Rough figures, taken from calculations and perturbed at random.

Applied to the Si_In–Ge_In complex in cubic In2O3, approximate HSE06 gives the binding energy Eb (neutral pair from neutral constituents, energy released on pairing) as about -0.1 eV.
The short answer is that the approximate r2SCAN+rVV10 with HSE06 band edges barrier height ΦBn for I4/mmm WSi2(110) deposited on P41212 TeO2(110) (remark: this method failed a lab check: a barrier's change between two metals on one substrate) is about 1.6 eV.
At the approximate r2SCAN+rVV10 with HSE06 band edges level, the conduction band lineup (PdS2 measured from GaSe) for a PdS2/GaSe heterobilayer is about -1.06 eV.
For K_i diffusion in β-Ga2O3 (1+ charge state), the [0 1 0] migration barrier at the approximate r2SCAN level of theory is 0.29 eV.
System: the Ti_Mo–C_S complex in 2H-MoS2 (P63/mmc); functional: approximate r2SCAN; binding energy Eb (C_S⁰ + Ti_Mo¹⁻ -> (C_S–Ti_Mo)¹⁻, energy released on pairing): about 0.2 eV.
The approximate r2SCAN functional places the migration barrier in all three dimensions for Ni_i diffusion in anatase TiO2 (2+ charge state, unpaired electrons: 2) at about 0.45 eV.
The value we adopt for the approximate r2SCAN highest transition state energy for dopant hopping of vacancy-assisted diffusion of substitutional Si on Zn sites in zinc-blende ZnS (neutral charge state) is 2.00 eV.
